Estimates, from a fitted model

# ML-estimated band gap [electron-volts]; ML-estimated bulk modulus [GPa]; ML-estimated high-frequency dielectric constant; ML-estimated shear modulus [GPa]; ML-estimated Debye temperature θ_D [K]
Ho3MoCl3O6: 3.1 98 4.14 43.6 323
Sr0.05Ba0.95S (strontium barium sulfide): 3.8 47.1 4.41 26.4 242
Zn6S5Br2: 2.9 42.2 4.93 21.9 257
Cs2SnI5Cl (space group Fm-3m): 1.5 10.4 4.19 5.1 101
PbPdRb2K2Cl12: 1.8 14.4 3.31 6.6 154
In3AgP2Te2: 0.73 49.6 9.6 20.7 200
KV(NaTe2)2: 1.1 15.0 6.4 5.1 125
Ba5Ni4.95Cd0.05O14 (barium nickel cadmium oxide): 1.3 96 5.4 34.2 315